Y5Ge2Sb2 in Cmce by ML-r2SCAN -> energy of formation -1.14 eV per atom
CoNi4Zn in Pmmm by ML-r2SCAN -> energy of formation -0.04 eV per atom
Ni6CuZn in P-6m2 by ML-r2SCAN -> energy of formation -0.02 eV per atom
Ca3NiIn3Ge2 in P-62m by ML-PBEsol -> energy of formation -0.55 eV per atom
CsCaGeTe3 in P-31m by ML-r2SCAN+rVV10 -> energy of formation -1.08 eV per atom
Sr2MgWO6 (strontium magnesium tungstate) in Fm-3m by ML-r2SCAN -> energy of formation -3.02 eV per atom
RbYPo2 in R-3m by ML-r2SCAN+rVV10 -> energy of formation -1.41 eV per atom
Mn2Sc2S5 in C2/m by ML-r2SCAN+rVV10 -> energy of formation -1.69 eV per atom
Ca2Zn2CoSn3Au4 in C2/m by ML-r2SCAN -> energy of formation -0.38 eV per atom
La2AgGa3Ge4 in P-4m2 by ML-r2SCAN -> energy of formation -0.45 eV per atom
Sr4Pd3Al in Pmm2 by ML-r2SCAN -> energy of formation -0.54 eV per atom
Ba3ZnO4 in R-3c by ML-r2SCAN+U -> energy of formation -2.53 eV per atom